# Neural-network predictions for materials that may not exist (not first-principles results)

We ran ML-r2SCAN on La7YSb16Pd8 [I4mm] and found that its imaginary part of the interband dielectric function at 1 eV is 25.0.
We ran ML-r2SCAN on Zr8Mn4FeP5 [Pmm2] and found that its imaginary part of the interband dielectric function at 1 eV is 35.8.
We ran ML-r2SCAN on SrScLa$_{2}$Ir [P4/mmm, tetragonal] and found that its imaginary part of the interband dielectric function at 1 eV is 26.9.
When Ag$_{4}$CoAl [C2/m, monoclinic] is calculated with ML-r2SCAN, the imaginary part of the interband dielectric function at 1 eV is 40.4.
When SrCuSb$_{2}$ [P4/nmm, tetragonal] is calculated with ML-r²SCAN+rVV10, the imaginary part of the interband dielectric function at 1 eV is 12.9.
We ran ML-r2SCAN on Cu$_{6}$GaSb [P2$_{1}$/m, monoclinic] and found that its imaginary part of the interband dielectric function at 1 eV is 30.9.
We ran ML-r2SCAN on YPt$_{5}$Si$_{2}$ [Immm, orthorhombic] and found that its imaginary part of the interband dielectric function at 1 eV is 34.0.
When Sr$_{2}$Sc$_{5}$AlIr$_{9}$Pd$_{2}$ [R$\bar{3}$m, rhombohedral] is calculated with ML-r2SCAN, the imaginary part of the interband dielectric function at 1 eV is 47.5.
We ran ML-r2SCAN on LaCo5Ga7 [Imm2] and found that its imaginary part of the interband dielectric function at 1 eV is 37.2.
We ran ML-r2SCAN on Ta$_{4}$Sc$_{3}$Mo$_{4}$ [C2/m, monoclinic] and found that its imaginary part of the interband dielectric function at 1 eV is 46.4.
We ran ML-r2SCAN on Zr$_{2}$Cr$_{3}$Ru [Cmcm, orthorhombic] and found that its imaginary part of the interband dielectric function at 1 eV is 43.5.
We ran ML-r2SCAN on Zr4Nb3SnGe4 [Fm-3m] and found that its imaginary part of the interband dielectric function at 1 eV is 34.1.
We ran ML-r2SCAN on Ti6AgSe [Pm-3] and found that its imaginary part of the interband dielectric function at 1 eV is 52.1.
When Pt$_{3}$SbTe [Pmc2$_{1}$, orthorhombic] is calculated with ML-r2SCAN, the imaginary part of the interband dielectric function at 1 eV is 39.7.
When PdIr$_{5}$ [P4/mmm, tetragonal] is calculated with ML-r2SCAN, the imaginary part of the interband dielectric function at 1 eV is 63.
We ran ML-r2SCAN on Ti5Ru5P2 [C2/m] and found that its imaginary part of the interband dielectric function at 1 eV is 30.8.
We ran ML-r2SCAN on Y$_{2}$MnIr$_{3}$Ge$_{4}$ [P$\bar{4}$m2, tetragonal] and found that its imaginary part of the interband dielectric function at 1 eV is 36.1.
We ran ML-r2SCAN on La$_{2}$NiAu$_{3}$Sn$_{4}$ [P$\bar{4}$m2, tetragonal] and found that its imaginary part of the interband dielectric function at 1 eV is 22.7.
We ran ML-r2SCAN on Er3Ga5 [Cmcm] and found that its imaginary part of the interband dielectric function at 1 eV is 37.5.
When Fe$_{5}$ScTe$_{4}$ [P4/mmm, tetragonal] is calculated with ML-r2SCAN, the imaginary part of the interband dielectric function at 1 eV is 16.8.
We ran ML-r2SCAN on NiGe8 [I4/mmm] and found that its imaginary part of the interband dielectric function at 1 eV is 38.6.
We ran ML-r2SCAN on TiRhCuSn [F$\bar{4}$3m, cubic] and found that its imaginary part of the interband dielectric function at 1 eV is 17.3.
When Sc$_{2}$Ag$_{2}$P$_{3}$ [C2/m, monoclinic] is calculated with ML-r2SCAN, the imaginary part of the interband dielectric function at 1 eV is 16.4.
When Mn$_{5}$Nb$_{6}$Mo [Immm, orthorhombic] is calculated with ML-r2SCAN, the imaginary part of the interband dielectric function at 1 eV is 28.9.